Rough figures, taken from calculations and perturbed at random.

The approximate HSE06 + SOC functional places the hole barrier from the first layer into the second for Hg0.3125Mg0.6875Se/Hg0.3125Cd0.6875S0.9375Te0.0625 on ZnSe0.25Te0.75(001) at about -0.1 eV.
Q: What is the approximate r2SCAN meta-GGA upper bound on the migration barrier (in all three dimensions) for diffusion of interstitial Ca in wurtzite beryllia (charge state +2) (remark: r2SCAN's barrier changed by +0.30 eV from the smaller supercell to the larger, so it may not be converged in the cell's size)? A: about 2.1 eV.
The short answer is that the approximate r²SCAN+rVV10 unrelaxed work of separation for monolayer ZrS2 on In(101) is 0.3 J/m².
In the approximate HSE06 + SOC description of a-Ti0.50Si0.50/Si interface model 19 with S_Si in plane 2 (site 1, 4 Si in the first shell), the segregation energy from the bulk is -2.21 eV.
The approximate r2SCAN meta-GGA segregation energy at the deepest site for the Si impurity in Ir at T = 550 K is -1.59 eV.
Approximate HSE06 hybrid DFT | the complex formed by interstitial H and a vacancy on the O sublattice in cubic scandium(III) oxide (Ia-3) (remark: the atom fills the vacancy) | metastable transition level below conduction band (+2/+1) | 4.18 eV
Approximate r²SCAN+rVV10 with HSE06 band edges | a SrO(100)/GeSe(001) heterostructure | conduction offset (film less substrate) | 1.4 eV
Approximate HSE06 hybrid DFT predicts the segregation energy (from the interior of Si) for the Na interstitial at the interface between Si0.5Ge0.5 and the Si(110) substrate (at a coverage of 1.19 × 10¹⁴ atoms cm⁻²) (remark: the alloy is an ordered stand-in) to be -0.27 eV.
The short answer is that the approximate HSE06 hybrid DFT metastable transition level below conduction band (+2/+1) for a vacancy on the O sublattice in tetragonal zirconium orthosilicate (I41/amd) is about 2.60 eV.
The approximate r2SCAN meta-GGA migration barrier (in all three dimensions) for vacancy-assisted diffusion of substitutional Nb on Pt sites in platinum (remark: The lowest form has the vacancy as far from the guest as the definition allows, so they may repel, and be kept together only by the definition) is 2.57 eV.
The short answer is that the approximate PBE0 binding energy (positive if they attract) (Al_Hf(-1) + Ti_Hf(-1) → Al_Hf–Ti_Hf(-2)) for the complex formed by Ti incorporated on the Hf sublattice and Al incorporated on the Hf sublattice in orthorhombic hafnium dioxide (Pca21) is about -0.27 eV.
Note that the approximate r2SCAN meta-GGA segregation energy (from the interior of Si) for the Cu interstitial at the interface between Si0.75Ge0.25 and the Si(001) substrate (at a coverage of 0.84 × 10¹⁴ atoms cm⁻²) (remark: the alloy is an ordered stand-in) is 0.0 eV.
[approximate HSE06 hybrid DFT] The migration barrier (within the (0 0 1) plane) for diffusion of interstitial Pd in tetragonal stannous oxide (charge state 0) is 1.3 eV.
